{"compound": "Pt₂PbSn", "space_group": "Pmmn", "method": "ML-DFT-r2SCAN", "Im ε_inter at ħω = 1 eV": 32.2}
{"compound": "Ca₂Rh₃ZnAg₄", "space_group": "P4̄m2", "method": "ML-DFT-r2SCAN", "plasma frequency along the direction where it is lowest [eV]": 3.06}